Estimates for ideal, clean interfaces

Formula  Method  Remark  Work of separation [J/m²]
tetragonal TiAlN2(001) [rock salt (100)]/hexagonal Mo2GaC(10-12)  estimated r2SCAN+rVV10  -  3.09
orthorhombic Ru5Si3(110)/orthorhombic Sr2PdO3(001)  estimated r2SCAN+rVV10  this method failed a lab check: work of separation  1.6
orthorhombic Ir2Si(010)/cubic Na2S(110)  estimated r2SCAN+rVV10  this method failed a lab check: work of separation  1.04
monoclinic Nb2Se3(10-1)/monoclinic BaBiO3(111)  estimated r2SCAN+rVV10  this method failed a lab check: work of separation  1.34
Cmcm SrSn(010) on Pm-3m YB6(111)  estimated r2SCAN+rVV10  -  0.99
fcc Pt(100)/monoclinic Co2Al9(001)  estimated r2SCAN+rVV10  -  5.54
monoclinic Hf2Te(001)/MoSi2-type TaNi2(110)  estimated r2SCAN+rVV10  -  2.1
bcc Mo(100)/CsCl-type HoHg(100)  estimated r2SCAN+rVV10  -  3.52
Im-3m W(110) on Fm-3m ThN(100)  estimated r2SCAN+rVV10  -  2.71
NaTl-type LiGa(111)/MAX-phase Ti2AlN(0001)  estimated r2SCAN+rVV10  -  2.49
Fm-3m Ir2P(110) on Fm-3m Co(100)  estimated r2SCAN+rVV10  -  3.84
Fe(110)/WSi2(001) (molybdenum disilicide type) interface  estimated r2SCAN+rVV10  this method has passed no lab check, and failed one on pairs that react  4.27